Estimates, from a fitted model

For each compound: ML-estimated Young's modulus [GPa]; ML-estimated thermal conductivity [W/(m K)]; ML-estimated formation enthalpy [eV/atom]; ML-estimated melting temperature T_m [kelvins]
Zr4Cu3CaO12 (Im-3): 240 3.0 -2.85 2073
S0.8Mo0.2O0.97: 23 3.3 -1.10 475
silver(I) phosphide: 71 26 0.03 953
AlTbSe3: 62 1.0 -1.61 1368
NiCs: 13 3.1 0.13 672
NdH3CSeO7: 53 1.2 -1.72 818
Sr3P3N7: 160 4.5 -1.17 1686
Pb2SnCe: 58 20 -0.54 1247
Ta0.3102Fe0.45Al0.22P0.0198: 290 8 -0.32 1862
Si12P: 150 22 -0.08 1465
Hf0.17Zr0.83B2: 517 100 -1.07 3408
Fe0.93Ni0.07: 190 57 0.00 1610
Hf2CN (Fm-3m): 470 61 -1.60 3861
Zn126La13 (P63/mmc): 140 28 -0.24 1197
YVFe11: 180 12 -0.04 1554
Ti3Er14I24O5N2: 38 0.79 -1.95 1251